Surrogate-model predictions

Within ML-r2SCAN+rVV10, Nb<sub>3</sub>Si<sub>2</sub> (110) [P4/mbm] on top of RhTe (10-11) [P6<sub>3</sub>/mmc] is found to have a work of separation of 3.6 J m⁻². Within ML-r2SCAN+rVV10, P-62m TaN(11-20) on P4/nmm NdOCl(001) (remark: this method failed a lab check: work of separation) is found to have a work of separation of 0.4 J m⁻². Within ML-r2SCAN+rVV10, CsPbBr<sub>3</sub> (010) [Pnma] on top of Ba<sub>2</sub>ZnN<sub>2</sub> (001) [I4/mmm] is found to have a work of separation of 1 J m⁻². Within ML-r2SCAN+rVV10, the Ni (111)/BaO-terminated cubic perovskite-structured BaSnO<sub>3</sub> (001) interface (remark: this method failed a lab check: a work of adhesion's change between two substrates) is found to have a work of separation of 0.8 J m⁻². Within ML-r2SCAN+rVV10, CuAlTe<sub>2</sub> (001) [I-42d] on top of ZnGa<sub>2</sub>O<sub>4</sub> (100) [Fd-3m] is found to have a work of separation of 2.4 J m⁻². Co<sub>2</sub>Si (101) [Pnma] on top of HoRh (110) [Pm-3m] was studied in ML-r2SCAN+rVV10, where its work of separation equals 3.6 J m⁻². HfSi (210) [Pnma] on top of RuSi (110) [P2<sub>1</sub>3] was studied in ML-r2SCAN+rVV10 (remark: this method failed a lab check: work of separation), where its work of separation equals 3 J m⁻². CoGa<sub>3</sub> (111) [P4<sub>2</sub>/mnm] on top of AlB<sub>2</sub> (0001) [P6/mmm] was studied in ML-r2SCAN+rVV10, where its work of separation equals 2.4 J m⁻². ErSb (100) [Fm-3m] on top of Fe<sub>3</sub>O<sub>4</sub> (100) [Fd-3m] was studied in ML-r2SCAN+rVV10, where its work of separation equals 2 J m⁻². Fm-3m Al(100) on Pa-3 PdAs2(100) was studied in ML-r2SCAN+rVV10, where its work of separation equals 1.7 J m⁻². Ge (100) [Fd-3m] on top of ThOTe (001) [P4/nmm] was studied in ML-r2SCAN+rVV10, where its work of separation equals 0.9 J m⁻². Within ML-r2SCAN+rVV10, Ni<sub>2</sub>In<sub>3</sub> (0001) [P-3m1] on top of SrGa<sub>2</sub>Te<sub>4</sub> (010) [Cccm] (remark: this method failed a lab check: work of separation) is found to have a work of separation of 0.6 J m⁻².